Estimates, from a fitted model

For each compound: ML-estimated Poisson's ratio; ML-estimated Debye temperature [K]
Al0.9Sn0.1 | 0.32, 368
Sm3Ru2Rh2 | 0.37, 217
As4O7 | 0.26, 255
CaHo2Fe2O7 | 0.29, 473
Sr3CoC3N3 | 0.31, 312
Ta0.95Nb0.05C0.994 | 0.23, 599
CdGaCuTe3 | 0.32, 195
Mg8Ge5O18 | 0.26, 642
Sm2Al2NiO7 | 0.27, 570
Zr4GaN3 | 0.25, 520
Nb2AlB | 0.21, 550
Ga3Al5 | 0.32, 342
Ga0.8Fe6.32W0.8096Ir0.0704 | 0.30, 382
Ti0.98Sn0.02 [P63/mmc] | 0.32, 401
Li3ScPbF8 | 0.29, 376
As0.05Si0.95 | 0.23, 573
Nd2SrGd2S7 | 0.28, 278
Mg0.96Mn0.04Cl2 | 0.26, 288
Pb3S2Br2O6 | 0.28, 187
ZnCd6SiP6 | 0.30, 268
Zr6Ta4C7O3 | 0.24, 517
Cu2Ga0.2Ge0.8Se3 | 0.28, 246
SrAs2 | 0.26, 243
Hg6Pt2O7 | 0.37, 159
PtIrO3 | 0.36, 327
Hf0.95Be0.05Hg | 0.33, 191
germanium carbide (GeC) | 0.16, 741
W0.98Mo0.02 | 0.28, 387